Estimates, from a fitted model

compound | ML-estimated Debye temperature [K]
Re0.96Fe0.04 = 400
Fe4Ni6O18Sn3 = 530
Ba0.1K0.9SbO3 = 400
InPdPr = 200
Ir0.3441Pt0.5859S2 = 270
Fe2.64GeTe1.2S0.8 (P6_3/mmc) = 240
Si5Tb4Ti2 = 390
Ba2FeSe6Cl = 180
GeNbPr = 260
AlPd2Yb = 220
CaFe13 = 410
GaNi2Tm = 290
F5I4 = 140
Be0.99Hg0.01Te = 330
SrPtGa1.2Bi0.8 = 200
La0.6Ba0.4Pd3Ge = 230
CaGe2V2 = 370
Ca6H24Ni3Tm2 = 480
Si4Ti3 = 640
C2Mo = 890
BaBi2 = 140
Al0.2CPb0.8Sc3 = 450
Pd2Y = 270
Co2.5MnSi0.5 = 460
PrNi4P2 = 410
CdN2Si = 560
CsTaTe3 = 120
C2GaV3 = 670
Y0.97Lu0.03Al3 = 430
Pd0.25Pt0.75SnS = 300
Ta2V3.42Si0.58 = 370
Sb1.9As0.1O3 = 260